Formula  Space group  Case  Method  Remark  Result
amorphous As24Ge13Si6Se57  -  -  ML-r2SCAN+D3  a learned potential made the glass  E<sub>form</sub> -0.13 eV atom⁻¹
amorphous LiTeSeS (atomic ratio Li:Te:Se:S = 25:7:10:58)  -  -  ML-r2SCAN with HSE06's shift  a learned potential made the glass; this method failed a lab check  estimated Tauc band gap 1.87 eV
Hf6ZnGa  P4/mmm  (210) surface  ML-GGA-PBEsol  -  work function 3.91 eV
Y<sub>5</sub>Si<sub>3</sub>/SiGe (100)  -  -  ML-r2SCAN with HSE06 band edges  this method failed a lab check  electron Schottky barrier 0.33 eV
Cd0.75Mg0.25S/AlAs0.375Sb0.625 on InAs(001)  -  -  ML-HSE06+SOC  this method failed a lab check  ΔE<sub>v</sub> (Cd<sub>0.75</sub>Mg<sub>0.25</sub>S relative to AlAs<sub>0.375</sub>Sb<sub>0.625</sub>) -1.59 eV
P-3m1 PtS2(0001) on Pm-3m BaSnO3(100)  -  -  ML-r2SCAN+rVV10  this method failed a lab check  W<sub>sep</sub> 0.55 J m⁻²
two-layer NaCr<sub>2</sub>O<sub>2</sub>I<sub>6</sub>  -  -  ML-r2SCAN+rVV10  this method failed a lab check  work of separation W<sub>sep</sub> 0.259 J m⁻²
ZnGeAs2  I-42d  N on As's site  ML-r2SCAN with HSE06 band edges  further charges may be stable  transition level ε(-/0) measured from the VBM 1.05 eV